Predictions of a model fitted to DFT for materials that may not exist

compound & method & remark & result \\
\hline
CaSnO$_{3}$–La$_{0.5}$Y$_{0.5}$Sc$_{0.5}$Lu$_{0.5}$O$_{3}$ heterointerface, coherently strained to (001)-oriented La$_{0.5}$Y$_{0.5}$Sc$_{0.5}$Lu$_{0.5}$O$_{3}$ & an ML model of a dielectric-dependent hybrid + SOC & this method failed a lab check & VBM of CaSnO$_{3}$ relative to La$_{0.5}$Y$_{0.5}$Sc$_{0.5}$Lu$_{0.5}$O$_{3}$ -1.1 eV \\
BaGe$_{0.5}$Hf$_{0.5}$O$_{3}$–LaLu$_{0.5}$Sc$_{0.5}$O$_{3}$ heterointerface, coherently strained to (001)-oriented KNbO$_{3}$ & an ML model of a dielectric-dependent hybrid + SOC & this method failed a lab check & VBM of BaHf$_{0.5}$Ge$_{0.5}$O$_{3}$ relative to LaSc$_{0.5}$Lu$_{0.5}$O$_{3}$ -0.7 eV \\
Ca$_{0.5}$Pb$_{0.5}$Zr$_{0.75}$Sn$_{0.25}$O$_{3}$–BaTi$_{0.5}$Sn$_{0.5}$O$_{3}$ heterointerface, coherently strained to (001)-oriented SrTiO$_{3}$ & an ML model of a dielectric-dependent hybrid + SOC & this method failed a lab check & VBM of Ca$_{0.5}$Pb$_{0.5}$Zr$_{0.75}$Sn$_{0.25}$O$_{3}$ relative to BaSn$_{0.5}$Ti$_{0.5}$O$_{3}$ 1.4 eV \\
β-In0.5Ga1.5O3/β-Al1.25Ga0.75O3 on β-Ga2O3(−201) & an ML model of a dielectric-dependent hybrid + SOC & this method failed a lab check & VBM of β-In$_{0.5}$Ga$_{1.5}$O$_{3}$ relative to β-Al$_{1.25}$Ga$_{0.75}$O$_{3}$ 0.6 eV \\
Na$_{0.5}$K$_{0.5}$NbO$_{3}$–LaScO$_{3}$ heterointerface, coherently strained to (001)-oriented LaScO$_{3}$ & an ML model of a dielectric-dependent hybrid + SOC & this method failed a lab check & VBM of K$_{0.5}$Na$_{0.5}$NbO$_{3}$ relative to LaScO$_{3}$ 0.3 eV \\
CaHfO$_{3}$–LaLu$_{0.75}$Al$_{0.25}$O$_{3}$ heterointerface, coherently strained to (001)-oriented KNbO$_{3}$ & an ML model of a dielectric-dependent hybrid + SOC & this method failed a lab check & VBM of CaHfO$_{3}$ relative to LaAl$_{0.25}$Lu$_{0.75}$O$_{3}$ -1.0 eV \\
Ba0.5Sr0.5TiO3/Ba0.5Ca0.5ZrO3 on SrTiO3(001) & an ML model of a dielectric-dependent hybrid + SOC & this method failed a lab check & VBM of Ba$_{0.5}$Sr$_{0.5}$TiO$_{3}$ relative to Ba$_{0.5}$Ca$_{0.5}$ZrO$_{3}$ 0.7 eV \\
PbSnO$_{3}$–LaSc$_{0.75}$Ga$_{0.25}$O$_{3}$ heterointerface, coherently strained to (001)-oriented Ba$_{0.5}$Sr$_{0.5}$TiO$_{3}$ & an ML model of a dielectric-dependent hybrid + SOC & this method failed a lab check & VBM of PbSnO$_{3}$ relative to LaGa$_{0.25}$Sc$_{0.75}$O$_{3}$ 0.5 eV \\
LaScO$_{3}$–KTaO$_{3}$ heterointerface, coherently strained to (001)-oriented SrTi$_{0.75}$Ge$_{0.25}$O$_{3}$ & an ML model of a dielectric-dependent hybrid + SOC & this method failed a lab check & VBM of LaScO$_{3}$ relative to KTaO$_{3}$ 0.3 eV \\
β-Ga$_{1.75}$In$_{0.25}$O$_{3}$–β-Al$_{1.25}$In$_{0.25}$Ga$_{0.5}$O$_{3}$ heterointerface, coherently strained to (010)-oriented β-AlIn$_{0.25}$Ga$_{0.75}$O$_{3}$ & an ML model of a dielectric-dependent hybrid + SOC & this method failed a lab check & VBM of β-In$_{0.25}$Ga$_{1.75}$O$_{3}$ relative to β-Al$_{1.25}$In$_{0.25}$Ga$_{0.5}$O$_{3}$ 0.1 eV \\
Na$_{0.5}$K$_{0.5}$TaO$_{3}$–La$_{0.5}$Y$_{0.5}$Al$_{0.5}$Lu$_{0.5}$O$_{3}$ heterointerface, coherently strained to (001)-oriented Ba$_{0.5}$Sr$_{0.5}$Sn$_{0.5}$Ge$_{0.5}$O$_{3}$ & an ML model of a dielectric-dependent hybrid + SOC & this method failed a lab check & VBM of K$_{0.5}$Na$_{0.5}$TaO$_{3}$ relative to La$_{0.5}$Y$_{0.5}$Al$_{0.5}$Lu$_{0.5}$O$_{3}$ -0.3 eV \\
PbHfO$_{3}$–SrZrO$_{3}$ heterointerface, coherently strained to (001)-oriented SrHfO$_{3}$ & an ML model of a dielectric-dependent hybrid + SOC & this method failed a lab check & VBM of PbHfO$_{3}$ relative to SrZrO$_{3}$ 1.3 eV \\
SrSn$_{0.25}$Hf$_{0.75}$O$_{3}$–Pb$_{0.5}$Ba$_{0.5}$HfO$_{3}$ heterointerface, coherently strained to (001)-oriented SrSnO$_{3}$ & an ML model of a dielectric-dependent hybrid + SOC & this method failed a lab check & VBM of SrHf$_{0.75}$Sn$_{0.25}$O$_{3}$ relative to Ba$_{0.5}$Pb$_{0.5}$HfO$_{3}$ -1.0 eV \\
Sr$_{0.5}$Ba$_{0.5}$TiO$_{3}$–LaScO$_{3}$ heterointerface, coherently strained to (001)-oriented Sr$_{0.5}$Pb$_{0.5}$Zr$_{0.75}$Ge$_{0.25}$O$_{3}$ & an ML model of a dielectric-dependent hybrid + SOC & this method failed a lab check & VBM of Ba$_{0.5}$Sr$_{0.5}$TiO$_{3}$ relative to LaScO$_{3}$ 0.4 eV \\
PbHf$_{0.75}$Zr$_{0.25}$O$_{3}$–Pb$_{0.5}$Sr$_{0.5}$HfO$_{3}$ heterointerface, coherently strained to (001)-oriented KTaO$_{3}$ & an ML model of a dielectric-dependent hybrid + SOC & this method failed a lab check & VBM of PbZr$_{0.25}$Hf$_{0.75}$O$_{3}$ relative to Sr$_{0.5}$Pb$_{0.5}$HfO$_{3}$ 0.0 eV \\
β-Ga$_{1.75}$Al$_{0.25}$O$_{3}$–β-In$_{0.5}$Al$_{0.5}$GaO$_{3}$ heterointerface, coherently strained to ($\bar{2}$01)-oriented β-Al$_{0.25}$In$_{0.25}$Ga$_{1.5}$O$_{3}$ & an ML model of a dielectric-dependent hybrid + SOC & this method failed a lab check & VBM of β-Al$_{0.25}$Ga$_{1.75}$O$_{3}$ relative to β-Al$_{0.5}$In$_{0.5}$GaO$_{3}$ -0.3 eV \\
SrGe$_{0.25}$Sn$_{0.75}$O$_{3}$–BiLu$_{0.5}$Ga$_{0.5}$O$_{3}$ heterointerface, coherently strained to (001)-oriented PrScO$_{3}$ & an ML model of a dielectric-dependent hybrid + SOC & this method failed a lab check & VBM of SrSn$_{0.75}$Ge$_{0.25}$O$_{3}$ relative to BiGa$_{0.5}$Lu$_{0.5}$O$_{3}$ -1.3 eV \\
LaInO$_{3}$–Pb$_{0.5}$Sr$_{0.5}$HfO$_{3}$ heterointerface, coherently strained to (001)-oriented SrZr$_{0.25}$Sn$_{0.75}$O$_{3}$ & an ML model of a dielectric-dependent hybrid + SOC & this method failed a lab check & VBM of LaInO$_{3}$ relative to Sr$_{0.5}$Pb$_{0.5}$HfO$_{3}$ -0.6 eV \\
KNb$_{0.25}$Ta$_{0.75}$O$_{3}$–BaSnO$_{3}$ heterointerface, coherently strained to (001)-oriented SrZr$_{0.5}$Hf$_{0.5}$O$_{3}$ & an ML model of a dielectric-dependent hybrid + SOC & this method failed a lab check & VBM of KTa$_{0.75}$Nb$_{0.25}$O$_{3}$ relative to BaSnO$_{3}$ 0.5 eV \\
BiScO$_{3}$–BiLu$_{0.5}$Al$_{0.5}$O$_{3}$ heterointerface, coherently strained to (001)-oriented KTaO$_{3}$ & an ML model of a dielectric-dependent hybrid + SOC & this method failed a lab check & VBM of BiScO$_{3}$ relative to BiAl$_{0.5}$Lu$_{0.5}$O$_{3}$ 0.2 eV \\
Na$_{0.5}$K$_{0.5}$SbO$_{3}$–LaSc$_{0.75}$Al$_{0.25}$O$_{3}$ heterointerface, coherently strained to (001)-oriented PbSnO$_{3}$ & an ML model of a dielectric-dependent hybrid + SOC & this method failed a lab check & VBM of K$_{0.5}$Na$_{0.5}$SbO$_{3}$ relative to LaAl$_{0.25}$Sc$_{0.75}$O$_{3}$ -0.3 eV \\
β-Al$_{0.25}$In$_{0.5}$Ga$_{1.25}$O$_{3}$–β-Ga$_{0.5}$Al$_{1.5}$O$_{3}$ heterointerface, coherently strained to ($\bar{2}$01)-oriented β-Al$_{0.75}$In$_{0.5}$Ga$_{0.75}$O$_{3}$ & an ML model of a dielectric-dependent hybrid + SOC & this method failed a lab check & VBM of β-Al$_{0.25}$In$_{0.5}$Ga$_{1.25}$O$_{3}$ relative to β-Al$_{1.5}$Ga$_{0.5}$O$_{3}$ 0.6 eV \\
KTa0.5Sb0.5O3/SrHf0.5Ti0.5O3 on KTaO3(001) & an ML model of a dielectric-dependent hybrid + SOC & this method failed a lab check & VBM of KTa$_{0.5}$Sb$_{0.5}$O$_{3}$ relative to SrHf$_{0.5}$Ti$_{0.5}$O$_{3}$ -0.4 eV \\
LaIn$_{0.5}$Sc$_{0.5}$O$_{3}$–PbTiO$_{3}$ heterointerface, coherently strained to (001)-oriented SrZrO$_{3}$ & an ML model of a dielectric-dependent hybrid + SOC & this method failed a lab check & VBM of LaSc$_{0.5}$In$_{0.5}$O$_{3}$ relative to PbTiO$_{3}$ -1.1 eV \\
interface of K0.5Na0.5Nb0.5Sb0.5O3 with CaHfO3, pseudomorphic on BiAl0.75Sc0.25O3(001) & an ML model of a dielectric-dependent hybrid + SOC & this method failed a lab check & VBM of K$_{0.5}$Na$_{0.5}$Nb$_{0.5}$Sb$_{0.5}$O$_{3}$ relative to CaHfO$_{3}$ -0.3 eV \\
Ba$_{0.5}$Sr$_{0.5}$Hf$_{0.5}$Sn$_{0.5}$O$_{3}$–Ba$_{0.5}$Sr$_{0.5}$Zr$_{0.25}$Ti$_{0.75}$O$_{3}$ heterointerface, coherently strained to (001)-oriented BaTiO$_{3}$ & an ML model of a dielectric-dependent hybrid + SOC & this method failed a lab check & VBM of Ba$_{0.5}$Sr$_{0.5}$Hf$_{0.5}$Sn$_{0.5}$O$_{3}$ relative to Ba$_{0.5}$Sr$_{0.5}$Zr$_{0.25}$Ti$_{0.75}$O$_{3}$ -0.7 eV \\
PbHfO$_{3}$–SrSnO$_{3}$ heterointerface, coherently strained to (001)-oriented Ba$_{0.5}$Sr$_{0.5}$Sn$_{0.25}$Ge$_{0.75}$O$_{3}$ & an ML model of a dielectric-dependent hybrid + SOC & this method failed a lab check & VBM of PbHfO$_{3}$ relative to SrSnO$_{3}$ 1.6 eV \\
Sr0.5Pb0.5Sn0.75Ti0.25O3/KNbO3 on LaAl0.75Sc0.25O3(001) & an ML model of a dielectric-dependent hybrid + SOC & this method failed a lab check & VBM of Sr$_{0.5}$Pb$_{0.5}$Sn$_{0.75}$Ti$_{0.25}$O$_{3}$ relative to KNbO$_{3}$ 0.9 eV \\
Ba$_{0.5}$Pb$_{0.5}$Hf$_{0.5}$Ti$_{0.5}$O$_{3}$–LaY$_{0.5}$Al$_{0.5}$O$_{3}$ heterointerface, coherently strained to (001)-oriented Ba$_{0.5}$Pb$_{0.5}$TiO$_{3}$ & an ML model of a dielectric-dependent hybrid + SOC & this method failed a lab check & VBM of Ba$_{0.5}$Pb$_{0.5}$Hf$_{0.5}$Ti$_{0.5}$O$_{3}$ relative to LaAl$_{0.5}$Y$_{0.5}$O$_{3}$ 0.7 eV \\
Ba0.5Pb0.5Zr0.25Hf0.75O3/BaTiO3 on Ca0.5Pb0.5Zr0.5Hf0.5O3(001) & an ML model of a dielectric-dependent hybrid + SOC & this method failed a lab check & VBM of Ba$_{0.5}$Pb$_{0.5}$Zr$_{0.25}$Hf$_{0.75}$O$_{3}$ relative to BaTiO$_{3}$ 0.1 eV \\
KTaO$_{3}$–CaZrO$_{3}$ heterointerface, coherently strained to (001)-oriented LaScO$_{3}$ & an ML model of a dielectric-dependent hybrid + SOC & this method failed a lab check & VBM of KTaO$_{3}$ relative to CaZrO$_{3}$ 0.4 eV \\
β-Al1.25Ga0.75O3/β-In0.25Ga1.75O3 on β-AlGaO3(−201) & an ML model of a dielectric-dependent hybrid + SOC & this method failed a lab check & VBM of β-Al$_{1.25}$Ga$_{0.75}$O$_{3}$ relative to β-In$_{0.25}$Ga$_{1.75}$O$_{3}$ -0.5 eV \\